A machine-learned model estimated all of the following values to approximate the stated functional; they are not calculations or measurements. Some random noise has been added.

For the pairwise binding energy of one N atom in an interstitial position with the O interstitial as its nearest neighbour in SiGe, ordered as zinc blende (the real alloy is random) (remark: all defects neutral), ML-estimated HSE06 yields about 1.8 eV.
The best-site segregation energy (interface minus semiconductor interior) that ML-estimated r2SCAN assigns to substitutional B on the Si site at the Si(111) face beneath a layer of Zr5Si3 (remark: an idealized interface) is -0.7 eV.
For reference, the ML-estimated HSE06 binding energy for Sn at a site normally held by Sc and the Pt_i defect side by side in Sc2O3 (remark: all defects neutral) is 1.0 eV.
For an overlayer of Na(110) on SnO(001) (litharge structure) with B impurities at 1.1e15 cm⁻² at the buried interface (remark: not checked against measurements), the relaxed separation work (lower of the values for leaving the impurity on the film or on the substrate) at the ML-estimated r2SCAN level of theory is about 0.1 J/m².
[ML-estimated r2SCAN] The work of separation (relaxed, with the impurity staying on whichever surface gives the lower energy) for Pb(111) deposited over Mn at a dose of 2.9e14 cm^-2 on X1 oxyorthosilicate-type La2SiO5(100) (remark: not checked against measurements) is 0.52 J/m².
Within ML-estimated r2SCAN+rVV10, the relaxed work of separation (impurity left on the energetically preferred surface) for the interface between Tl(0001) and sinoite-type Si2N2O(110) containing 5.9e14 atoms/cm² of H (remark: this method failed its lab check) comes to 0.8 J/m².
Method: ML-estimated r2SCAN; property: segregation energy (energy change on moving the dopant from inside the semiconductor to its most stable interface site); structure: Te at a site normally held by Si in the interfacial region of Ni2B/Si(111) (remark: an idealized interface); value: -1.2 eV.
We consider Rh(001) in contact with CaF2(111) (fluorite structure) across an interface containing 4.9 Si atoms per square nanometre (remark: this method failed a lab check: a work of adhesion's change between two substrates), for which the ML-estimated r2SCAN+rVV10 work of adhesion (energy per area to part the interface into relaxed surfaces, leaving the impurity where the energy is lower) is 0.6 J/m².
The binding energy (separated minus paired, all defects neutral) obtained with ML-estimated HSE06 for Li occupying one Ge site in the first coordination shell of a single Ag atom replacing Si in SiGe (F-43m) is about 1.2 eV.
The entry for the vacancy-centred Te3V cluster in Ge with one Cl atom in an interstitial position attached (remark: all defects neutral) records the ML-estimated HSE06 incremental interstitial binding energy as about 2.36 eV.
